# Surrogate-model predictions for possibly hypothetical materials (not simulated directly)

We ran ML-r2SCAN meta-GGA on CsAl2CuAu2S6 (P-4) and found that its r2SCAN electronic dielectric constant is 5.22.